Learned estimates of DFT results for real and hypothetical materials (not simulated directly):

Calculations on ZnGa₂Te₄ [No. 82] with ML-HSEsol yield a formation energy of -0.47 eV per atom.

With ML-r2SCAN, we obtain for BaPd₂Cd₂ [No. 139] a formation energy of -0.51 eV per atom.

Calculations on Hg₂YAgAsBr₅ [No. 164] with ML-r2SCAN+rVV10 yield a formation energy of -0.96 eV per atom.

With ML-r2SCAN, we obtain for NbCu4 [Im-3m] a formation energy of 0.13 eV per atom.